Rh$_3$Ga$_{13}$ [Amm2, No. 38] by ML-r²SCAN → Im(ε) at 633 nm 33
BeGe$_2$As$_2$ [R$\bar{3}$m, No. 166] by ML-r2SCAN+rVV10 → Im(ε) at 633 nm 16